Compound & Space group & System & Functional & Remark & Result \\
\hline
Sc2(CO2)3 & R-3c & N on O's site & ML-HSE06 & further charges may be stable & (0/-1) charge transition level above the VBM 2.29 eV \\
YGe (010)/CsH (110) interface & - & - & ML-r²SCAN+rVV10 with HSE06 band edges & this method failed a lab check & n-type SBH 0.22 eV \\
PbO & P4/nmm & F on the O site & ML-HSE06 & further charges may be stable & (+1/0) charge transition level above the VBM 1.93 eV \\
HgAl4As4S & P1 & - & ML-r²SCAN+rVV10 & - & B0 72 GPa \\
ZnGa2SnN4 & Pc & - & ML-r²SCANh & - & high-frequency dielectric constant 5.77 \\
Cu (110)/HfSiO4 (100) interface & - & - & ML-r²SCAN+rVV10 with HSE06 band edges & this method failed a lab check & n-type SBH 2.53 eV \\
ZrSiSe4 homobilayer & - & - & ML-r²SCAN+rVV10 & this method failed a lab check & work of separation 0.291 J/m2 \\
Rb2HgSn & Cmcm & - & ML-r2SCAN & - & average lattice thermal conductivity κL at room temperature without isotope scattering (Boltzmann transport equation, r2SCAN) 0.46 W m⁻¹ K⁻¹ \\
RbZnScS3 & Cmcm & - & ML-r²SCAN+rVV10 & - & predicted energy band gap 2.46 eV \\
Ru(0001) on SrSnO3(001) (orthorhombic perovskite structure) & - & - & ML-r²SCAN+rVV10 with HSE06 band edges & - & n-type SBH 0.33 eV \\
MnNi3 on InP(110) & - & - & ML-r²SCAN with HSE06 band edges & this method failed a lab check & n-type SBH 0.29 eV \\
Ru in the Al matrix (T = 850 K) & - & - & ML-r2SCAN & - & free energy of grain boundary segregation -0.47 eV \\